Estimated by a model fitted to DFT

## hexagonal YB$_{2}$(10$\bar{1}$0) on top of δ-Ni$_{2}$Si(001)
surrogate r2SCAN+rVV10 results
work of interfacial separation: 4.81 J m-2

## monoclinic MoO$_{2}$(010) on top of fcc Pt(111)
surrogate r2SCAN+rVV10 results
work of interfacial separation: 1.94 J m-2